Surrogate-model predictions

ML-hybrid DFT (HSE06) run on cubic yttrium oxide [Ia-3, No. 206], defect pair of a carbon substitutional on oxygen and a zinc substitutional on yttrium (C_O–Zn_Y) (remark: shallow levels aren't counted) finished: (+/-) CTL above the VBM = 3.69 eV
ML-estimated hybrid DFT (HSE06) run on rutile SnO2 [P42/mnm], Cl on O's site next to Zn on Sn's site (remark: shallow levels aren't counted) finished: (0/-) CTL above the VBM = 1.17 eV
estimated hybrid DFT (HSE06) run on α-beryllium oxide, defect pair of an arsenic substitutional on beryllium and a nitrogen substitutional on oxygen (As_Be–N_O) (remark: shallow levels aren't counted) finished: (2-/4-) CTL above the VBM = 9.12 eV
surrogate hybrid DFT (HSE06) run on germanium-I, defect pair of substitutional cobalt and an interstitial oxygen atom (Co_Ge–O_i) (remark: shallow levels aren't counted) finished: (0/-) CTL above the VBM = 0.44 eV
estimated hybrid DFT (HSE06) run on m-zirconia, defect pair of a chlorine substitutional on oxygen and a molybdenum substitutional on zirconium (Cl_O–Mo_Zr) (remark: shallow levels aren't counted) finished: (+/0) CTL above the VBM = 4.08 eV
ML-predicted hybrid DFT (HSE06) run on alpha-quartz silica, defect pair of a rhenium substitutional on silicon and an interstitial fluorine atom (Re_Si–F_i) (remark: shallow levels aren't counted) finished: (2+/+) CTL above the VBM = 1.31 eV
ML-hybrid DFT (HSE06) run on MgO [Fm-3m], Sb on Mg's site next to interstitial Fe (remark: shallow levels aren't counted) finished: (5+/4+) CTL above the VBM = 1.84 eV
surrogate hybrid DFT (HSE06) run on h-BN [P63/mmc], La on B's site next to Mg on B's site (remark: shallow levels aren't counted) finished: (+/0) CTL above the VBM = 1.54 eV
ML-predicted hybrid DFT (HSE06) run on HfZrO4 [Pc], W on Zr's site next to Y on Hf's site, an ordered alloy (remark: shallow levels aren't counted) finished: (+/0) CTL above the VBM = 3.28 eV
ML-hybrid DFT (HSE06) run on antiferrodistortive strontium titanate, defect pair of a magnesium substitutional on strontium and a tantalum substitutional on strontium (Mg_Sr–Ta_Sr) (remark: shallow levels aren't counted) finished: (3+/2+) CTL above the VBM = 2.89 eV
ML-hybrid DFT (HSE06) run on diamond cubic silicon, defect pair of substitutional platinum and an interstitial chlorine atom (Pt_Si–Cl_i) (remark: shallow levels aren't counted) finished: (0/-) CTL above the VBM = 0.93 eV
ML-hybrid DFT (HSE06) run on zinc-blende GaAs [F-43m], Zr on Ga's site next to a vacancy of As (remark: shallow levels aren't counted) finished: (2+/0) CTL above the VBM = 0.43 eV
estimated hybrid DFT (HSE06) run on rhombohedral lanthanum aluminate [R-3c, No. 167], defect pair of a beryllium substitutional on aluminum and a silicon substitutional on oxygen (Be_Al–Si_O) (remark: shallow levels aren't counted) finished: (+/-) CTL above the VBM = 3.02 eV
ML-hybrid DFT (HSE06) run on sapphire (alumina), defect pair of an iron substitutional on aluminum and a silicon substitutional on aluminum (Fe_Al–Si_Al) (remark: shallow levels aren't counted) finished: (2-/3-) CTL above the VBM = 7.77 eV
surrogate hybrid DFT (HSE06) run on diamond (carbon), defect pair of substitutional silicon and an interstitial lithium atom (Si_C–Li_i) (remark: shallow levels aren't counted) finished: (+/0) CTL above the VBM = 4.32 eV
estimated hybrid DFT (HSE06) run on calcium fluoride [Fm-3m, No. 225], defect pair of a rhenium substitutional on calcium and a tantalum substitutional on calcium (Re_Ca–Ta_Ca) (remark: shallow levels aren't counted) finished: (6+/5+) CTL above the VBM = 1.87 eV
ML-predicted hybrid DFT (HSE06) run on ceria (CeO2) [Fm-3m], interstitial C next to interstitial Ni (remark: shallow levels aren't counted) finished: (4+/2+) CTL above the VBM = 2.3 eV
estimated hybrid DFT (HSE06) run on monoclinic hafnium oxide, defect pair of an iron substitutional on hafnium and an interstitial copper atom (Fe_Hf–Cu_i) (remark: shallow levels aren't counted) finished: (-/3-) CTL above the VBM = 5.38 eV
ML-hybrid DFT (HSE06) run on zircon (ZrSiO4), defect pair of an interstitial iron atom and an interstitial lithium atom (Fe_i–Li_i) (remark: shallow levels aren't counted) finished: (3+/2+) CTL above the VBM = 2.11 eV
ML-estimated hybrid DFT (HSE06) run on α-gallium nitride, defect pair of a lanthanum substitutional on gallium and a scandium substitutional on gallium (La_Ga–Sc_Ga) (remark: shallow levels aren't counted) finished: (+/0) CTL above the VBM = 0.23 eV
ML-predicted hybrid DFT (HSE06) run on bixbyite indium oxide, defect pair of a lithium substitutional on indium and an interstitial chromium atom (Li_In–Cr_i) (remark: shallow levels aren't counted) finished: (2+/+) CTL above the VBM = 0.71 eV
ML-predicted hybrid DFT (HSE06) run on β-gallium oxide [C2/m, No. 12], defect pair of a molybdenum substitutional on gallium and a tantalum substitutional on gallium (Mo_Ga–Ta_Ga) (remark: shallow levels aren't counted) finished: (2+/+) CTL above the VBM = 3.21 eV
ML-predicted hybrid DFT (HSE06) run on zincite (zinc oxide), defect pair of a rhenium substitutional on zinc and a titanium substitutional on zinc (Re_Zn–Ti_Zn) (remark: shallow levels aren't counted) finished: (3+/2+) CTL above the VBM = 1.75 eV
surrogate hybrid DFT (HSE06) run on hexagonal lanthanum oxide, defect pair of a phosphorus substitutional on oxygen and an interstitial copper atom (P_O–Cu_i) (remark: shallow levels aren't counted) finished: (6+/4+) CTL above the VBM = 2.06 eV
ML-hybrid DFT (HSE06) run on wurtzite aluminum nitride, defect pair of an iron substitutional on aluminum and a tungsten substitutional on aluminum (Fe_Al–W_Al) (remark: shallow levels aren't counted) finished: (0/-) CTL above the VBM = 4.34 eV
ML-estimated hybrid DFT (HSE06) run on IGZO [P2/m, No. 10], defect pair of a cadmium substitutional on gallium and an interstitial manganese atom (Cd_Ga–Mn_i), an ordered alloy (remark: shallow levels aren't counted) finished: (+/0) CTL above the VBM = 2.6 eV
ML-estimated hybrid DFT (HSE06) run on 4H-silicon carbide [P6_3mc, No. 186], defect pair of a boron substitutional on carbon and an oxygen substitutional on silicon (B_C–O_Si) (remark: shallow levels aren't counted) finished: (+/0) CTL above the VBM = 1.4 eV
ML-estimated hybrid DFT (HSE06) run on hafnon (hafnium silicate), defect pair of a germanium substitutional on silicon and a tungsten substitutional on silicon (Ge_Si–W_Si) (remark: shallow levels aren't counted) finished: (3-/4-) CTL above the VBM = 7.02 eV
ML-hybrid DFT (HSE06) run on zinc telluride [F-43m, No. 216], defect pair of a germanium substitutional on zinc and interstitial zinc (Ge_Zn–Zn_i) (remark: shallow levels aren't counted) finished: (2+/0) CTL above the VBM = 1.31 eV
estimated hybrid DFT (HSE06) run on zinc blende cadmium telluride, defect pair of a phosphorus substitutional on tellurium and interstitial tellurium (P_Te–Te_i) (remark: shallow levels aren't counted) finished: (0/-) CTL above the VBM = 0.6 eV
ML-predicted hybrid DFT (HSE06) run on zinc blende Si0.5Ge0.5 [F-43m, No. 216], defect pair of a boron substitutional on germanium and interstitial silicon (B_Ge–Si_i), an ordered alloy (remark: shallow levels aren't counted) finished: (+/-) CTL above the VBM = 0.84 eV
ML-predicted hybrid DFT (HSE06) run on zinc blende ZnS, defect pair of a nitrogen substitutional on sulfur and a sodium substitutional on zinc (N_S–Na_Zn) (remark: shallow levels aren't counted) finished: (0/-) CTL above the VBM = 0.6 eV